Values estimated by a neural network for materials that may not exist (not simulated directly):

At the ML-r2SCAN+rVV10 level, non-crystalline Al0.43Si0.42La0.15Ox (remark: a learned potential made the glass) shows a formation energy per atom (E_form) of -3.2 eV per atom.
At the ML-r2SCAN+rVV10 level, non-crystalline Si0.51Na0.43Mg0.06Ox (remark: a learned potential made the glass) shows a formation energy per atom (E_form) of -2.7 eV per atom.
At the ML-r2SCAN+rVV10 level, non-crystalline Ge–Se–S (6 at.% Ge, 44 at.% Se and 50 at.% S) (remark: a learned potential made the glass) shows a formation energy per atom (E_form) of 0.0 eV per atom.
At the ML-r2SCAN+rVV10 level, non-crystalline B-Ge-O-N (cation ratio B:Ge = 54:46, N/(N+O) = 0.25) (remark: a learned potential made the glass) shows a formation energy per atom (E_form) of -1.7 eV per atom.
At the ML-r2SCAN+rVV10 level, non-crystalline Ag–P–Se (41 at.% Ag, 20 at.% P and 39 at.% Se) (remark: a learned potential made the glass) shows a formation energy per atom (E_form) of 0.0 eV per atom.
At the ML-r2SCAN+rVV10 level, non-crystalline Lu–Co–N (44 at.% Lu, 37 at.% Co and 19 at.% N, 2.708 g/cc) (remark: a learned potential made the glass) shows a formation energy per atom (E_form) of -0.5 eV per atom.
According to ML-r2SCAN+rVV10, non-crystalline Zr0.47Al0.3Bi0.23Ox (remark: a learned potential made the glass) has a formation energy per atom (E_form) of -3.0 eV per atom.
At the ML-r2SCAN+rVV10 level, non-crystalline Ga–Te–Se (11 at.% Ga, 71 at.% Te and 18 at.% Se) (remark: a learned potential made the glass) shows a formation energy per atom (E_form) of 0.0 eV per atom.
According to ML-r2SCAN+rVV10, non-crystalline La0.67Mg0.24Al0.09Ox (remark: a learned potential made the glass) has a formation energy per atom (E_form) of -3.4 eV per atom.
At the ML-r2SCAN+rVV10 level, amorphous Sb38As18Se44 (remark: a learned potential made the glass) shows a formation energy per atom (E_form) of -0.1 eV per atom.
At the ML-r2SCAN+rVV10 level, non-crystalline TiPbOx (Ti:Pb = 91:9) (remark: a learned potential made the glass) shows a formation energy per atom (E_form) of -3.2 eV per atom.
According to ML-r2SCAN+rVV10, amorphous La71Ta29 oxide (remark: a learned potential made the glass) has a formation energy per atom (E_form) of -3.6 eV per atom.
According to ML-r2SCAN+rVV10, non-crystalline Si-Ca-O-N (cation ratio Si:Ca = 85:15, N/(N+O) = 0.64) (remark: a learned potential made the glass) has a formation energy per atom (E_form) of -1.8 eV per atom.
At the ML-r²SCAN level, amorphous zirconium-titanium-cobalt (50 at.% Zr, 30 at.% Ti and 20 at.% Co) (remark: a learned potential made the glass) shows a formation energy per atom (E_form) of 0.0 eV per atom.
According to ML-r2SCAN+rVV10, non-crystalline Al-Hf-Si-Sr-O-N (cation ratio Al:Hf:Si:Sr = 38:28:27:7, N/(N+O) = 0.11) (remark: a learned potential made the glass) has a formation energy per atom (E_form) of -3.1 eV per atom.
According to ML-r2SCAN+rVV10, non-crystalline TaHfBaOx (Ta:Hf:Ba = 81:10:9) (remark: a learned potential made the glass) has a formation energy per atom (E_form) of -3.1 eV per atom.